# Output of a DFT surrogate for known or invented materials (not simulated directly)

Crystal & Functional & Density [g/cc] \\
\hline
a-Ga0.12Ge0.2Si0.05Se0.41S0.22 & an ML model of a learned potential & 3.8 \\
amorphous As32Si8Te22Se38 & an ML model of a learned potential & 4.4 \\
amorphous lanthanum silicon yttrium titanium oxynitride (Si/(La+Si+Y+Ti) = 0.36, Y/(La+Si+Y+Ti) = 0.18, Ti/(La+Si+Y+Ti) = 0.06, N/(N+O) = 0.31) & an ML model of a learned potential & 4.9 \\
a-Ga0.2As0.36Te0.44 & an ML model of a learned potential & 5.1 \\